Estimates for ideal, clean interfaces

## LiCl(100) on orthorhombic SrZrO3(010)
ML-estimated r2SCAN+rVV10 results
work of separation: 0.7 J/m²

## Ni2B(211) on Sr3SiO(010)
ML-estimated r2SCAN+rVV10 results
remark: this method failed a lab check: work of separation
work of separation: 1.8 J/m²

## Os(0001) on TiO2(001) (anatase structure)
ML-estimated r2SCAN+rVV10 results
remark: this method failed a lab check: a work of adhesion's change between two substrates
work of separation: 1.6 J/m²

## Ta2N(0001) on Ti(10-10)
ML-estimated r2SCAN+rVV10 results
work of separation: 5.1 J/m²

## Na(110) in contact with LaInO3(001)
ML-estimated r2SCAN+rVV10 results
remark: this method failed a lab check: a work of adhesion's change between two substrates
work of separation: 1.2 J/m²

## Al(111) on PrHg(111)
ML-estimated r2SCAN+rVV10 results
work of separation: 1.9 J/m²

## Mg(0001) in contact with TaSi2(11−21)
ML-estimated r2SCAN+rVV10 results
remark: this method has passed no lab check, and failed one on pairs that react
work of separation: 2 J/m²

## P63/mmc MnAs(10-10) on Fm-3m CeO2(110)
ML-estimated r2SCAN+rVV10 results
remark: this method failed a lab check: work of separation
work of separation: 1.4 J/m²

## NbAs(001) on V2AlC(0001)
ML-estimated r2SCAN+rVV10 results
work of separation: 4.8 J/m²

## hexagonal YSi2(10-10) on Ir(110)
ML-estimated r2SCAN+rVV10 results
work of separation: 5 J/m²

## LaYO3(100) on BAs(110)
ML-estimated r2SCAN+rVV10 results
work of separation: 1.4 J/m²

## Pm-3m CoGa(111) on P6/mmm SrPd5(0001)
ML-estimated r2SCAN+rVV10 results
work of separation: 3.8 J/m²